1. beryllium monoxide (space group P4_2/mnm), substitutional Cl impurity at the O site, at the chemical potential limit most favorable to the defect: ML-r²SCAN with HSE06 band edges (remark: further charges may be stable) formation energy in the +1 charge state with the Fermi level at the valence band maximum -1.94 eV
2. double perovskite barium indium niobate, H at an interstitial site, at the chemical potential limit most favorable to the defect: ML-r²SCAN with HSE06 band edges (remark: further charges may be stable) formation energy in the +1 charge state with the Fermi level at the valence band maximum -1.56 eV